Estimates, from a fitted model

Columns: ML-estimated band gap [electron volts]; ML-estimated thermal conductivity [W/(m K)]; ML-estimated average volume per atom [Å³]; ML-estimated Debye temperature Θ_D [kelvins]; ML-estimated formation enthalpy [eV atom⁻¹]
LuAgHg2As2O8: 2.76, 1.25, 14.42, 247, -1.55
LiTa3Se2O12: 4.19, 1.97, 13.54, 336, -2.28
Rb2In2SiSe6: 2.45, 0.66, 30.9, 161, -0.96
SbBrO: 2.99, 1.48, 22.5, 173, -1.13
Cr2CdSnSe5: 0.77, 1.50, 22.8, 217, -0.62
BaCu2P2O8: 2.66, 2.53, 12.84, 356, -2.30
PrLuSe2.92S0.08: 1.56, 1.03, 25.6, 226, -2.11
Rb2SrMn2Cl8O20: 3.07, 1.34, 16.73, 219, -0.71
Ca2La2O5: 5.25, 2.05, 15.59, 412, -3.51
In0.06Cd0.94Se2: 1.57, 1.22, 25.0, 200, -0.44
Ba3InP3: 1.07, 1.06, 31.4, 224, -1.09
Ga0.28In0.72As0.28Sb0.72: 0.27, 3.90, 30.7, 229, -0.19
Zr3Tl6Cu16Ge2Se21: 1.09, 0.496, 22.1, 193, -0.51
Eu2.97Sr0.03Bi4S9: 1.08, 0.93, 25.8, 209, -1.19
BaH2Te1.4S0.6O8: 4.20, 1.30, 12.79, 310, -1.68
RbSbSe2O7: 4.29, 1.81, 16.08, 264, -1.37